Neural-network predictions for known or invented materials (not first-principles results)

Ni with Ge in solid solution (450 K) by ML-DFT (r2SCAN) -> free energy of segregation to grain boundaries -0.4 eV
Al with Te in solid solution (900 K) by ML-DFT (r2SCAN) -> free energy of segregation to grain boundaries -1.1 eV
Ag with Se in solid solution (850 K) by ML-DFT (r2SCAN) -> free energy of segregation to grain boundaries -0.3 eV
W with C in solid solution (600 K) by ML-DFT (r2SCAN) -> free energy of segregation to grain boundaries -2.8 eV
Ni with Sb in solid solution (700 K) by ML-DFT (r2SCAN) -> free energy of segregation to grain boundaries -0.7 eV
Ag with Zn in solid solution (400 K) by ML-DFT (r2SCAN) -> free energy of segregation to grain boundaries -0.1 eV
Ba in hcp Co at 850 K by ML-DFT (r2SCAN) -> free energy of segregation to grain boundaries -2.0 eV
Mg in Mo at 900 K by ML-DFT (r2SCAN) -> free energy of segregation to grain boundaries -0.5 eV
Cu with Cr in solid solution (850 K) by ML-DFT (r2SCAN) -> free energy of segregation to grain boundaries -0.3 eV
Ti with Br in solid solution (850 K) by ML-DFT (r2SCAN) -> free energy of segregation to grain boundaries -0.5 eV
Ta with Zr in solid solution (400 K) by ML-DFT (r2SCAN) -> free energy of segregation to grain boundaries -0.6 eV
Al with Tl in solid solution (800 K) by ML-DFT (r2SCAN) -> free energy of segregation to grain boundaries -0.7 eV
Ru with La in solid solution (600 K) by ML-DFT (r2SCAN) -> free energy of segregation to grain boundaries -1.6 eV
Ni with Re in solid solution (850 K) by ML-DFT (r2SCAN) -> free energy of segregation to grain boundaries -0.2 eV
Rh in Co at 750 K by ML-DFT (r2SCAN) -> free energy of segregation to grain boundaries -0.2 eV
Al with Ru in solid solution (900 K) by ML-DFT (r2SCAN) -> free energy of segregation to grain boundaries -0.5 eV